Surrogate-model predictions

tetragonal KInTe$_{2}$(211)/tetragonal MgF$_{2}$(110) / estimated r2SCAN+rVV10 / ideal work of separation: 0.51 J/m2
tetragonal Fe$_{2}$B(001)/β-Mn-type Mo$_{3}$Al$_{2}$C(100) / estimated r2SCAN+rVV10 / ideal work of separation: 4.5 J/m2